Surrogate-model predictions

estimated r2SCAN+rVV10 gives GeF2(101) covered by YbIn(111) (remark: this method failed a lab check: work of separation) a work per unit area to separate the interface into two free surfaces of 2.67 J/m^2.